P6/mmm YSi2(11-20) on R-3m Ge4As2Te7(0001) / ML-r²SCAN+rVV10 with HSE06 band edges (remark: this method failed a lab check) / φ_Bn: -0.09 eV
orthorhombic SiH3Cl (Cmc21) / ML-r²SCAN+rVV10 / electron effective mass: 0.76 m0